Estimated by a model fitted to DFT

surrogate r2SCAN+rVV10 predicts that the interface between Li(110) and 4H-structured SiC(11−20) (remark: this method failed its lab check) has a W_sep of 2.43 J m⁻².